Approximate values from a learned model for materials that may not exist (not calculations).

Cmcm InBr(010)/P4_2/n Ag4SiO4(111) junction by ML-r²SCAN+rVV10 with HSE06 band edges → E_v(InBr) - E_v(Ag4SiO4) 0.92 eV